# Output of a DFT surrogate (not calculations)

ML-DFT-r2SCAN run on Ba3Lu4O9 (space group #146) (remark: without LO-TO splitting) finished: top optical phonon = 693 cm⁻¹
ML-DFT-r2SCAN run on MnFe2MoAs4 (space group Pm-3) (remark: without LO-TO splitting) finished: top optical phonon = 290 cm⁻¹
ML-r2SCAN+rVV10 run on Tl3IBr2 (space group #13) (remark: without LO-TO splitting) finished: top optical phonon = 115 cm⁻¹
ML-r2SCAN+rVV10 run on Ca2Ga2Se5 (space group #164) (remark: without LO-TO splitting) finished: top optical phonon = 332 cm⁻¹
ML-r2SCAN+rVV10 run on Mn(C2H8N2)(C2O4) (space group #2) (remark: without LO-TO splitting) finished: top optical phonon = 3447 cm⁻¹
ML-DFT-r2SCAN run on ThTi2O6 (space group #15) (remark: without LO-TO splitting) finished: top optical phonon = 778 cm⁻¹
ML-r2SCAN+U run on MgSc5O12 (space group P1) (remark: without LO-TO splitting) finished: top optical phonon = 1118 cm⁻¹
ML-DFT-r2SCAN run on Rh2Al2Bi (space group Pmma) (remark: without LO-TO splitting) finished: top optical phonon = 367 cm⁻¹
ML-r2SCAN+U run on Bi2NiS6 (space group Pnnm) (remark: without LO-TO splitting) finished: top optical phonon = 417 cm⁻¹
ML-r2SCAN+rVV10 run on ZrZnF6 (space group P2/c) (remark: without LO-TO splitting) finished: top optical phonon = 639 cm⁻¹
ML-DFT-r2SCAN run on Ra10(PO4)6Te (space group #147) (remark: without LO-TO splitting) finished: top optical phonon = 1088 cm⁻¹
ML-r2SCAN+U run on Tm2MnFeO6 (space group C2/m) (remark: without LO-TO splitting) finished: top optical phonon = 663 cm⁻¹